Surrogate-model predictions

t-ZrO2(101)/Bi2Se3(0001) interface by ML-r2SCAN+rVV10 → interfacial work of separation 0.27 J/m^2
Pm-3m ScPt(110) on Ia-3 Pr2O3(110) by ML-r2SCAN+rVV10 (remark: this method failed a lab check: work of separation) → interfacial work of separation 1.53 J/m^2
BiTi8O7(010)/Li2PdO2(001) interface by ML-r2SCAN+rVV10 (remark: this method failed a lab check: work of separation) → interfacial work of separation 1.58 J/m^2
Cmcm Pd3Te2(010) on Fd-3m Ge(100) by ML-r2SCAN+rVV10 (remark: this method failed a lab check: work of separation) → interfacial work of separation 2.44 J/m^2
BeSe(111)A/t-ZrO2(101) interface by ML-r2SCAN+rVV10 → interfacial work of separation 1.79 J/m^2
LaBi(100)/NaF(100) interface by ML-r2SCAN+rVV10 (remark: this method failed a lab check: work of separation) → interfacial work of separation 0.56 J/m^2
Mo(110)/Cu15Si4(110) interface by ML-r2SCAN+rVV10 → interfacial work of separation 4.05 J/m^2
VTc(100)/VP(10-10) interface by ML-r2SCAN+rVV10 → interfacial work of separation 3.91 J/m^2
SmRh(111)/Bi2Te3(0001) interface by ML-r2SCAN+rVV10 (remark: this method failed a lab check: work of separation) → interfacial work of separation 1.94 J/m^2
Cmce KO(110) on Fm-3m Mg2Sn(110) by ML-r2SCAN+rVV10 → interfacial work of separation 1.08 J/m^2
Fd-3m ZnRh2O4(110) on P21/c SrBiO3(010) by ML-r2SCAN+rVV10 → interfacial work of separation 2.35 J/m^2
HfRu(100)/K(100) interface by ML-r2SCAN+rVV10 → interfacial work of separation 1.25 J/m^2
F-43m BeS(110) on F-43m CdSe(110) by ML-r2SCAN+rVV10 → interfacial work of separation 0.28 J/m^2
Ga(010) deposited on brookite-type TiO2(001) by ML-r2SCAN+rVV10 (remark: this method failed a lab check: a work of adhesion's change between two substrates) → interfacial work of separation 0.75 J/m^2
LiTl(110)/Ag2GeO3(001) interface by ML-r2SCAN+rVV10 (remark: this method failed a lab check: work of separation) → interfacial work of separation 2.09 J/m^2
TiN(100)/Ni3C(10-14) interface by ML-r2SCAN+rVV10 → interfacial work of separation 2.85 J/m^2